formula; theory; remark; hole barrier from the first layer into the second [eV]
K0.5Na0.5TaO3/BiScO3 on Ba0.5Sr0.5Zr0.25Hf0.75O3(001); an ML model of a dielectric-dependent hybrid + spin-orbit coupling; this method failed a lab check; -0.5
β-AlGaO3/β-Al1.5Ga0.5O3 on β-Al0.5Ga1.5O3(−201); an ML model of a dielectric-dependent hybrid + spin-orbit coupling; this method failed a lab check; 0.2
β-Al0.75In0.25GaO3/β-Al0.5Ga1.5O3 on β-Al1.5In0.25Ga0.25O3(001); an ML model of a dielectric-dependent hybrid + spin-orbit coupling; this method failed a lab check; 0.0
β-Al0.75Ga1.25O3/β-Al1.25In0.25Ga0.5O3 on β-Al1.5In0.5O3(001); an ML model of a dielectric-dependent hybrid + spin-orbit coupling; this method failed a lab check; 0.2
junction between β-In0.25Al0.75GaO3 and β-Ga1.25Al0.75O3 on β-AlGaO3(001); an ML model of a dielectric-dependent hybrid + spin-orbit coupling; this method failed a lab check; 0.1
junction between sodium antimonate and AgNb0.75Ta0.25O3 on LaScO3(001); an ML model of a dielectric-dependent hybrid + spin-orbit coupling; this method failed a lab check; -1.1
junction between strontium zirconate and lead hafnate on KNbO3(001); an ML model of a dielectric-dependent hybrid + spin-orbit coupling; this method failed a lab check; -1.2
junction between sodium tantalate and Pb0.5Sr0.5ZrO3 on LaScO3(001); an ML model of a dielectric-dependent hybrid + spin-orbit coupling; this method failed a lab check; -0.9
junction between potassium tantalate and Sr0.5Ba0.5ZrO3 on BiScO3(001); an ML model of a dielectric-dependent hybrid + spin-orbit coupling; this method failed a lab check; 0.3
junction between silver tantalate and Sr0.5Ba0.5GeO3 on Ba0.5Pb0.5TiO3(001); an ML model of a dielectric-dependent hybrid + spin-orbit coupling; this method failed a lab check; 0.2
junction between silver niobate and potassium tantalate on SrTiO3(001); an ML model of a dielectric-dependent hybrid + spin-orbit coupling; this method failed a lab check; 1.1
β-Al1.25In0.25Ga0.5O3/β-Al1.5Ga0.5O3 on β-Ga2O3(010); an ML model of a dielectric-dependent hybrid + spin-orbit coupling; this method failed a lab check; 0.0
junction between β-Al1.5In0.25Ga0.25O3 and β-Al0.5In0.25Ga1.25O3 on β-Ga2O3(−201); an ML model of a dielectric-dependent hybrid + spin-orbit coupling; this method failed a lab check; -0.3
junction between potassium metaantimonate and LaSc0.75Al0.25O3 on SrTiO3(001); an ML model of a dielectric-dependent hybrid + spin-orbit coupling; this method failed a lab check; -0.6
β-AlGaO3/β-AlIn0.25Ga0.75O3 on β-Al0.5Ga1.5O3(001); an ML model of a dielectric-dependent hybrid + spin-orbit coupling; this method failed a lab check; 0.0
junction between potassium tantalate and Ag0.5K0.5SbO3 on SrTiO3(001); an ML model of a dielectric-dependent hybrid + spin-orbit coupling; this method failed a lab check; -0.7
junction between NaSb0.25Ta0.75O3 and lanthanum aluminate on AgTaO3(001); an ML model of a dielectric-dependent hybrid + spin-orbit coupling; this method failed a lab check; -0.4
junction between β-Al0.5In0.25Ga1.25O3 and β-Ga1.25Al0.75O3 on β-Al0.5Ga1.5O3(001); an ML model of a dielectric-dependent hybrid + spin-orbit coupling; this method failed a lab check; 0.1
β-Al0.75In0.25GaO3/β-Al1.25Ga0.75O3 on β-Al0.75Ga1.25O3(001); an ML model of a dielectric-dependent hybrid + spin-orbit coupling; this method failed a lab check; 0.2
junction between β-AlGaO3 and β-Ga2O3 on β-In0.25Ga1.75O3(001); an ML model of a dielectric-dependent hybrid + spin-orbit coupling; this method failed a lab check; -0.1
junction between SrTi0.25Sn0.75O3 and lead zirconate on BiScO3(001); an ML model of a dielectric-dependent hybrid + spin-orbit coupling; this method failed a lab check; -1.2
β-Al0.5In0.5GaO3/β-In0.25Ga1.75O3 on β-Al0.25Ga1.75O3(010); an ML model of a dielectric-dependent hybrid + spin-orbit coupling; this method failed a lab check; 0.3
junction between β-In0.25Al0.75GaO3 and β-AlGaO3 on β-Al0.25Ga1.75O3(−201); an ML model of a dielectric-dependent hybrid + spin-orbit coupling; this method failed a lab check; 0.3
CaSnO3/PbHfO3 on SrZr0.75Sn0.25O3(001); an ML model of a dielectric-dependent hybrid + spin-orbit coupling; this method failed a lab check; -1.4
YScO3/SrHf0.25Ge0.75O3 on La0.5Bi0.5ScO3(001); an ML model of a dielectric-dependent hybrid + spin-orbit coupling; this method failed a lab check; 0.0
junction between KSb0.25Nb0.75O3 and yttrium indium oxide on SrTiO3(001); an ML model of a dielectric-dependent hybrid + spin-orbit coupling; this method failed a lab check; -0.5
junction between β-Al1.25In0.25Ga0.5O3 and β-Al0.5In0.25Ga1.25O3 on β-Al0.25Ga1.75O3(001); an ML model of a dielectric-dependent hybrid + spin-orbit coupling; this method failed a lab check; -0.3
junction between sodium antimonate and yttrium scandate on KTaO3(001); an ML model of a dielectric-dependent hybrid + spin-orbit coupling; this method failed a lab check; -0.6
junction between Sr0.5Pb0.5Zr0.75Sn0.25O3 and LaY0.75Sc0.25O3 on LaInO3(001); an ML model of a dielectric-dependent hybrid + spin-orbit coupling; this method failed a lab check; 0.6
junction between calcium stannate and lanthanum aluminate on SrTiO3(001); an ML model of a dielectric-dependent hybrid + spin-orbit coupling; this method failed a lab check; -0.8
junction between Ca0.5Sr0.5SnO3 and YLu0.5Sc0.5O3 on SrGeO3(001); an ML model of a dielectric-dependent hybrid + spin-orbit coupling; this method failed a lab check; -1.2
junction between β-AlGa0.5In0.5O3 and β-Al0.5In0.25Ga1.25O3 on β-Al1.5In0.25Ga0.25O3(010); an ML model of a dielectric-dependent hybrid + spin-orbit coupling; this method failed a lab check; -0.1